Output of a DFT surrogate (not first-principles results)

- Ba6La2NF (Fm-3m, no. 225): ML-r2SCAN+rVV10 unscreened Drude plasma energy 2.3 eV
- MoO2(SeO3) (P21/m, no. 11): ML-r2SCAN+rVV10 cohesive energy (E_coh) 4.8 eV per atom